Gd4Ga12Sn15Bi3Sb3 in Pc by ML-r2SCAN meta-GGA => estimated electronic band gap 0.00 eV
La6Pd13Zn4 in Im-3m by ML-r2SCAN meta-GGA => estimated electronic band gap 0.00 eV